The numbers that follow are not calculations or measurements: all are machine-learned estimates of what the specified method would give. Some random noise has been added.

The ML-HSE06 pair binding energy (> 0 is attractive) for neutral defects for the (Sb_Ge–F_i) defect complex in rutile GeO2 is 3.6 eV.
If you need the binding energy (positive if they attract) (between neutral defects) for a H atom occupying a C lattice site paired with Mn at an interstitial site in 3C-SiC (F-43m), ML-HSE06 gives 4.1 eV.
What does ML-HSE06 give for the E_bind (neutral pair from neutral constituents, energy released on pairing) of a nearest-neighbor Sb_S–Cᵢ pair in 2H-MoS₂? 0.2 eV.
At the ML-HSE06 level, the complex binding energy for neutral defects (energy cost of separating the pair) for interstitial palladium adjacent to an arsenic-for-nitrogen substitution in boron nitride (BN) (F-43m) is 1.7 eV.
